a stack of two Cu3Te2O6I2 monolayers was studied in ML-r²SCAN+rVV10 (remark: this method failed a lab check), where its work of separation equals 0.27 J/m².
Within ML-r²SCAN+rVV10, Ga1 Mg2 Sb1 Te6 [P312] is found to have a mean lattice thermal conductivity with one isotope of each element at 300 K by the Boltzmann equation in r2SCAN of 0.9 W/(m K).
Ir2 Sc3 Si3 [Cmcm] was studied in ML-r2SCAN, where its plasma energy in r2SCAN equals 2.8 eV.
A (100) slab of Al3 Rh2 Y3 [Cmcm] was studied in ML-r2SCAN, where its work function equals 3.7 eV.
Ni2In3 on top of ZnS(001) was studied in ML-r²SCAN with HSE06 band edges (remark: this method failed a lab check), where its electron barrier equals 1.5 eV.
Within ML-r²SCAN+rVV10 with HSE06 band edges, a substitutional cobalt impurity at the indium site in Bi1 In1 Ra2 S5 [Cmc21] (remark: further charges may be stable) is found to have a transition level above valence band (+1/0) of 0.2 eV.
Within ML-r2SCAN, WMoB glass (atomic ratio W:Mo:B = 72:10:18) (remark: a learned potential made the glass) is found to have a density of 16.3 g/cm³.
Within an ML model of a learned potential, amorphous Si–La–Y–O (16.2 at.% Si, 13.6 at.% La, 7 at.% Y and 63.2 at.% O) is found to have a density of 4.6 g/cm³.
A (10-10) slab of Ga2 Ge1 Ru2 [P-3m1] was studied in an ML model of the study of adsorption in HSE06 (starting from r²SCAN's structures), where its adsorption energy of Cl by HSE06 equals -1.0 eV.
MoSe2 monolayer with an amorphous Mg0.8Zr0.2O1.2 overlayer was studied in ML-r²SCAN with hybrid band edges (remark: a learned potential made the glass; this method failed a lab check), where its electron barrier equals 2.7 eV.
Within ML-r²SCAN+U+rVV10, Cl4 Cs3 I5 Li1 U1 [P-1] is found to have a hole mass of 3 m_e.
Within ML-r²SCAN+rVV10, Al3 Ga2 Li2 Sb3 Si8 [P1] is found to have a shear modulus of 41 GPa.
A neutral Nb vacancy in Ti4NbCN4 [Ibca] (Nb-rich) was studied in ML-r2SCAN, where its formation energy equals 1.9 eV.
The (Li_Ta + Ta_Li) defect complex in lithium tantalate [R3c] (charge: 0) was studied in ML-r2SCAN, where its energy to exchange two nearby atoms equals 2.2 eV.
Within ML-r²SCAN+rVV10, a stack of two NbCl3 monolayers (remark: this method failed a lab check) is found to have a work of separation of 0.21 J/m².
Cd3 Ge1 Mn1 O8 Zn3 [R3] was studied in ML-r2SCAN, where its mean linear thermal expansion at 300 K equals 4 ppm/K.